crystal & symmetry & system & functional & remark & result \\
\hline
F-43m AlAs(100) on Pm-3m NbO(100) & - & - & ML-r²SCAN+rVV10 & this method failed a lab check & ideal work of separation 2.67 J/m² \\
amorphous Si19P28S53 & - & - & ML-r²SCAN+rVV10 & a learned potential made the glass & gravimetric density 2.18 g/cm3 \\
Ce(111)–Ta3N5(110) interface & - & - & ML-r²SCAN+rVV10 & this method failed a lab check & ideal work of separation 2.56 J/m² \\
CoCrKN2 & Cm & - & ML-LDA & - & bulk modulus 98 GPa \\
AlP(001) with a Pt3Zn overlayer & - & - & ML-r²SCAN & - & interfacial energy per unit area (γ_int) -0.12 J/m² \\
CrAsS4 in bilayer form & - & - & ML-r²SCAN+rVV10 & this method failed a lab check & W_sep 0.263 J/m² \\
Pm-3m VRh3(110) on F-43m AlSb(110) & - & - & ML-r²SCAN+rVV10 with HSE06 band edges & this method failed a lab check & φ_Bn 1.07 eV \\
interface of Si1−xGex (x = 0.75) with Sn, pseudomorphic on Si0.75Ge0.25(001) & - & - & ML-HSE06+SOC & this method failed a lab check & valence band lineup (Si0.25Ge0.75 measured from Sn) -0.35 eV \\
C5H4CdN2O5 & P21/c & (010) surface, from the bulk band edges & ML-HSE06 & - & ionization energy 7.62 eV \\
interface of Al0.625Ga0.375As0.875Sb0.125 with Zn0.9375Mg0.0625S0.3125Se0.6875, pseudomorphic on GaAs(001) & - & - & ML-HSE06+SOC & this method failed a lab check & conduction band lineup (Zn0.9375Mg0.0625S0.3125Se0.6875 measured from Al0.625Ga0.375As0.875Sb0.125) -0.25 eV \\
Sr in Pt at 500 K & - & - & ML-r²SCAN & - & GB segregation free energy -1.53 eV \\
Mn2Rb7I11 & C2 & - & ML-r²SCAN+U+rVV10 & - & formation energy -1.44 eV atom⁻¹ \\
solid solution of indium in gold at a temperature of 800 K & - & - & ML-r²SCAN & - & GB segregation free energy -0.24 eV \\
AgLu9Y4O20 & P-1 & (11-1) surface & ML-r²SCAN & - & surface energy γ 1.05 J/m² \\
B2NiGa3 & Pmm2 & - & ML-r²SCAN & - & ω_p 5.61 eV \\
amorphous SiO2/HfO2 interface modified by an oxide layer of 75 at.% Be and 25 at.% Mg on a cation basis & - & - & ML-r²SCAN & a learned potential made the glass; this method failed a lab check; the HfO2 is largely crystalline & V_t shift -0.029 V \\
Sc3Sb on amorphous Al2O3 & - & - & ML-r²SCAN & a learned potential made the glass; this method failed a lab check & eWF 3.38 eV \\
Ag(110)/ML WSSe (S side down) & - & - & ML-r²SCAN+rVV10 & - & W_ad (unrelaxed) 0.73 J/m² \\
PtSnAgO6 & C2/c & - & ML-r²SCAN & - & average electron effective mass 1.80 mₑ \\
1T-TaSe2/ML Bi2Se3 & - & - & ML-r²SCAN+rVV10 & - & W_ad (unrelaxed) 0.26 J/m² \\
solid solution of beryllium in gold at a temperature of 900 K & - & - & ML-r²SCAN & - & GB segregation free energy -0.51 eV \\
GaSiSbPt & Pm & (100) surface & ML-r²SCAN+rVV10 & - & surface energy γ 0.89 J/m² \\
NiAl(110)–LiCl(001) interface & - & - & ML-r²SCAN+rVV10 & this method failed a lab check & ideal work of separation 0.25 J/m² \\
In2Te3 & I41md & point defect Sn_In, in the growth limit that most favours this defect & ML-r²SCAN+rVV10 with HSE06 band edges & further charges may be stable & defect formation energy at mid-gap 0.76 eV \\
Sm2O2(ZrN2) & P-3m1 & - & ML-r²SCAN & - & ε_s 37.3 \\
Nb2SrO6 & Pbcn & T/K = 300 & ML-r²SCAN+rVV10 & - & lattice thermal conductivity κ_pure of isotopically pure material 3.6 W/(m·K) \\
amorphous Co59Ta21Ti20 & - & - & ML-r²SCAN & a learned potential made the glass & formation energy -0.05 eV atom⁻¹ \\
amorphous Si50Ca44La6 oxide & - & - & ML-r²SCAN with HSE06's shift & a learned potential made the glass; this method failed a lab check & predicted optical band gap (Tauc) 6.39 eV \\
amorphous silicon aluminum yttrium oxynitride (Al/(Si+Al+Y) = 0.12, Y/(Si+Al+Y) = 0.1, N/(N+O) = 0.35) & - & - & an ML model of a learned potential & - & specific mass 2.93 g/cm3 \\
amorphous aluminum silicon yttrium oxynitride (Si/(Al+Si+Y) = 0.46, Y/(Al+Si+Y) = 0.06, N/(N+O) = 0.2) & - & - & ML-r²SCAN & a learned potential made the glass & predicted bandgap energy with band tails included 3.63 eV \\
Hf2CaN3 & P63/mmc & neutral point defect V_N, N-rich & ML-r²SCAN & - & formation enthalpy 4.19 eV \\
Sb3Mn4O15N & P312 & - & ML-HSE06 & - & high-frequency relative permittivity 4.65 \\